Surrogate-model predictions.

| Compound | Space group | System | Method | Result |
|---|---|---|---|---|
| Ga2Co2F | P4/mbm | (201) surface | ML-RPBE | E$_{ad}$ of N using RPBE 0.38 eV |
| ZnSnWO$_{6}$ | P-31c, no. 163 | - | ML-r2SCAN meta-GGA | hole effective mass m$_{p}$* 2.69 mₑ |
| PSbAs$_{2}$ | Cm, no. 8 | - | ML-r²SCAN+rVV10 | estimated band-gap energy 0.00 eV |
| tetragonal ZnGeAs$_{2}$(110)/trigonal BaMg$_{2}$Bi$_{2}$(0001) heterostructure | - | - | ML-r²SCAN+rVV10 with HSE06 band edges | valence-band edge of ZnGeAs$_{2}$ above that of BaMg$_{2}$Bi$_{2}$ -0.53 eV |
| La$_{2}$CCl | R-3m, no. 166 | (0001) surface plane | ML-RPBE | E$_{ads}$ of OOH (RPBE) 2.11 eV |
| Ba2PoF8 | P-1 | - | ML-HSE06 hybrid DFT | estimated band-gap energy 6.34 eV |
| solid solution of hydrogen in copper at a temperature of 900 K | - | - | ML-r2SCAN meta-GGA | intergranular segregation free energy -0.19 eV |
| cubic BaO(100)/rhombohedral Al$_{2}$O$_{3}$(01-12) heterostructure, fit 2 | - | - | ML-r²SCAN+rVV10 with HSE06 band edges | valence-band edge of BaO above that of Al$_{2}$O$_{3}$ 1.08 eV |